Surrogate-model predictions

crystal; space group; case; theory; remark; result
β-Ga2O3; C2/m; interstitial Fe next to interstitial Fe; ML-predicted HSE06; -; complex binding energy (energy cost of separating the pair) for (Feᵢ-Feᵢ)• formed from Feᵢ× + Feᵢ• 0.25 eV
α-Al₂O₃; -; C–Be complex (Cᵢ–Beᵢ); estimated HSE06; shallow levels aren't counted; E(0/-2) - E_VBM 7.2 eV
monoclinic HfZrO₄; Pc, no. 7; Cu–C complex (CuZr–CZr), ordered alloy structure; estimated HSE06; -; complex binding energy (energy cost of separating the pair) for (C_Zr-Cu_Zr)′′′′′′′ formed from C_Zr′′′′ + Cu_Zr′′′ -0.75 eV
4H-SiC; -; O–Au complex (OC–AuC); ML-estimated HSE06; shallow levels aren't counted; E(+2/+1) - E_VBM 0.65 eV